{"formula": "interface of In0.125Al0.875As with InP, pseudomorphic on GaAs(001)", "xc": "ML-HSE06 with spin–orbit coupling", "remark": "this method failed a lab check", "electron barrier from the first layer into the second [eV]": -0.34}
{"formula": "AlAs/Al0.4375Ga0.5625As0.4375P0.5Sb0.0625 on AlAs0.9375P0.0625(001)", "xc": "ML-HSE06 with spin–orbit coupling", "remark": "this method failed a lab check", "electron barrier from the first layer into the second [eV]": 0.07}
{"formula": "GaAs0.25Sb0.75/In0.8125Al0.1875Sb on In0.6875Ga0.3125P(110)", "xc": "ML-HSE06 with spin–orbit coupling", "remark": "this method failed a lab check", "electron barrier from the first layer into the second [eV]": -0.31}
{"formula": "interface of AlSb with In0.25Ga0.75Sb, pseudomorphic on InAs(110)", "xc": "ML-HSE06 with spin–orbit coupling", "remark": "this method failed a lab check", "electron barrier from the first layer into the second [eV]": -0.42}
{"formula": "interface of Si0.8125Ge0.1875 with Si0.96875Sn0.03125, pseudomorphic on Si0.3125Ge0.6875(001)", "xc": "ML-HSE06 with spin–orbit coupling", "remark": "this method failed a lab check", "electron barrier from the first layer into the second [eV]": -0.08}
{"formula": "interface of Al0.125Ga0.875Sb with GaSb, pseudomorphic on AlAs0.25Sb0.75(001)", "xc": "ML-HSE06 with spin–orbit coupling", "remark": "this method failed a lab check", "electron barrier from the first layer into the second [eV]": -0.06}
{"formula": "interface of In0.5625Al0.4375As0.375P0.625 with GaAs0.625P0.1875Sb0.1875, pseudomorphic on GaAs(001)", "xc": "ML-HSE06 with spin–orbit coupling", "remark": "this method failed a lab check", "electron barrier from the first layer into the second [eV]": -0.14}
{"formula": "interface of InP0.4375Sb0.5625 with In0.3125Al0.6875P, pseudomorphic on InP(001)", "xc": "ML-HSE06 with spin–orbit coupling", "remark": "this method failed a lab check", "electron barrier from the first layer into the second [eV]": 0.15}
{"formula": "AlAs0.3125P0.6875/In0.0625Ga0.9375P on GaAs(001)", "xc": "ML-HSE06 with spin–orbit coupling", "remark": "this method failed a lab check", "electron barrier from the first layer into the second [eV]": 0.27}
{"formula": "interface of GaAs0.5625P0.4375 with In0.125Ga0.875As0.75P0.25, pseudomorphic on InP(001)", "xc": "ML-HSE06 with spin–orbit coupling", "remark": "this method failed a lab check", "electron barrier from the first layer into the second [eV]": -0.18}
{"formula": "In0.9375Ga0.0625Sb/In0.5625Al0.3125Ga0.125Sb on In0.9375Ga0.0625Sb(001)", "xc": "ML-HSE06 with spin–orbit coupling", "remark": "this method failed a lab check", "electron barrier from the first layer into the second [eV]": 0.30}
{"formula": "Si0.21875Ge0.78125/Si0.15625Ge0.84375 on Si0.03125Ge0.96875(001)", "xc": "ML-HSE06 with spin–orbit coupling", "remark": "this method failed a lab check", "electron barrier from the first layer into the second [eV]": 0.05}
{"formula": "interface of Cd0.8125Mg0.1875S0.8125Te0.1875 with Al0.6875In0.3125Sb, pseudomorphic on GaSb(110)", "xc": "ML-HSE06 with spin–orbit coupling", "remark": "this method failed a lab check", "electron barrier from the first layer into the second [eV]": 1.00}
{"formula": "interface of In0.25Ga0.75As0.6875Sb0.3125 with Al0.75Ga0.25As0.4375Sb0.5625, pseudomorphic on InP(001)", "xc": "ML-HSE06 with spin–orbit coupling", "remark": "this method failed a lab check", "electron barrier from the first layer into the second [eV]": 0.76}
{"formula": "interface of AlSb with GaP0.125Sb0.875, pseudomorphic on InAs(001)", "xc": "ML-HSE06 with spin–orbit coupling", "remark": "this method failed a lab check", "electron barrier from the first layer into the second [eV]": -0.49}
{"formula": "In0.3125Ga0.6875As/In0.4375Al0.5625As on In0.25Al0.75As(001)", "xc": "ML-HSE06 with spin–orbit coupling", "remark": "this method failed a lab check", "electron barrier from the first layer into the second [eV]": 0.55}
{"formula": "In0.25Ga0.75As/Si0.0625Ge0.9375 on In0.25Ga0.75As(001)", "xc": "ML-HSE06 with spin–orbit coupling", "remark": "this method failed a lab check", "electron barrier from the first layer into the second [eV]": 0.14}
{"formula": "interface of In0.5625Al0.4375As0.625P0.375 with Al0.3125Ga0.6875Sb, pseudomorphic on InAs(001)", "xc": "ML-HSE06 with spin–orbit coupling", "remark": "this method failed a lab check", "electron barrier from the first layer into the second [eV]": 0.54}
{"formula": "AlP/In0.5Ga0.5As0.125P0.875 on InP(001)", "xc": "ML-HSE06 with spin–orbit coupling", "remark": "this method failed a lab check", "electron barrier from the first layer into the second [eV]": 0.18}
{"formula": "interface of In0.25Al0.75P with In0.25Al0.75As0.25P0.75, pseudomorphic on GaAs(001)", "xc": "ML-HSE06 with spin–orbit coupling", "remark": "this method failed a lab check", "electron barrier from the first layer into the second [eV]": 0.08}
{"formula": "interface of CdS0.125Te0.875 with CdTe, pseudomorphic on Zn0.0625Mg0.9375Te(001)", "xc": "ML-HSE06 with spin–orbit coupling", "remark": "this method failed a lab check", "electron barrier from the first layer into the second [eV]": 0.18}
{"formula": "interface of Al0.8125Ga0.1875As0.8125P0.1875 with AlAs0.4375P0.5625, pseudomorphic on Al0.5625Ga0.4375As(110)", "xc": "ML-HSE06 with spin–orbit coupling", "remark": "this method failed a lab check", "electron barrier from the first layer into the second [eV]": -0.22}
{"formula": "Al0.125Ga0.875Sb/In0.375Ga0.625As0.3125Sb0.6875 on InAs(110)", "xc": "ML-HSE06 with spin–orbit coupling", "remark": "this method failed a lab check", "electron barrier from the first layer into the second [eV]": -0.51}
{"formula": "Si0.65625Ge0.28125Sn0.0625/Si0.625Ge0.25Sn0.125 on Si0.25Ge0.75(001)", "xc": "ML-HSE06 with spin–orbit coupling", "remark": "this method failed a lab check", "electron barrier from the first layer into the second [eV]": 0.10}
{"formula": "Zn0.25Cd0.75Te/In0.3125Al0.6875Sb on CdTe(001)", "xc": "ML-HSE06 with spin–orbit coupling", "remark": "this method failed a lab check", "electron barrier from the first layer into the second [eV]": 0.27}
{"formula": "GaAs/In0.1875Al0.6875Ga0.125As on ZnSe0.5625Te0.4375(001)", "xc": "ML-HSE06 with spin–orbit coupling", "remark": "this method failed a lab check", "electron barrier from the first layer into the second [eV]": 0.50}
{"formula": "interface of Al0.5Ga0.5As with Zn0.5Mg0.5S0.875Se0.125, pseudomorphic on Ge(110)", "xc": "ML-HSE06 with spin–orbit coupling", "remark": "this method failed a lab check", "electron barrier from the first layer into the second [eV]": -0.22}
{"formula": "interface of Al0.3125Ga0.6875P0.8125Sb0.1875 with In0.4375Ga0.5625As, pseudomorphic on In0.75Al0.25As(001)", "xc": "ML-HSE06 with spin–orbit coupling", "remark": "this method failed a lab check", "electron barrier from the first layer into the second [eV]": -0.45}
{"formula": "interface of In0.375Ga0.625P with In0.875Al0.125P, pseudomorphic on AlAs(110)", "xc": "ML-HSE06 with spin–orbit coupling", "remark": "this method failed a lab check", "electron barrier from the first layer into the second [eV]": -0.12}
{"formula": "interface of In0.25Ga0.75P with Ge0.90625Sn0.09375, pseudomorphic on GaAs(001)", "xc": "ML-HSE06 with spin–orbit coupling", "remark": "this method failed a lab check", "electron barrier from the first layer into the second [eV]": -0.32}
{"formula": "GaAs/ZnS0.125Se0.875 on InP(001)", "xc": "ML-HSE06 with spin–orbit coupling", "remark": "this method failed a lab check", "electron barrier from the first layer into the second [eV]": 0.35}
{"formula": "GaP0.5Sb0.5/In0.125Al0.375Ga0.5As0.8125Sb0.1875 on GaAs(001)", "xc": "ML-HSE06 with spin–orbit coupling", "remark": "this method failed a lab check", "electron barrier from the first layer into the second [eV]": -0.10}